ML estimates for materials that may not exist (not simulated directly).

According to ML-r2SCAN, intermetallic Ba2Cu4Ag5 [Fmmm] has an elastic constant C44 of 22.4 GPa. According to ML-r2SCAN, intermetallic GdNi3Mn9 [R32] has an elastic constant C44 of 53.2 GPa. At the ML-r²SCAN+U level, EuF12LiNpTi [P-1] shows an elastic constant C44 of 25.9 GPa. According to ML-r²SCAN+rVV10, YBiIn2Te4 [P2/m] has an elastic constant C44 of 29.2 GPa. At the ML-r2SCAN level, BaLu2O10Si3 [P21/m] shows an elastic constant C44 of 47.0 GPa. At the ML-r2SCAN level, Ba3ZnGeWO9 [P63mc] shows an elastic constant C44 of 36.5 GPa. At the ML-r²SCAN+rVV10 level, Sc4SeTe2Ti [P2/m] shows an elastic constant C44 of 58.4 GPa. According to ML-r2SCAN, O6Si2SnSr [Cmcm] has an elastic constant C44 of 44.0 GPa.